crystal & symmetry & system & method & γ_surf [J m⁻²] \\
\hline
tetragonal Tl11Ba (411) surface & I41/amd & - & ML-r²SCAN & 0.4 \\
BaMgPd & Pnma & (001) surface & ML-r²SCAN & 0.5 \\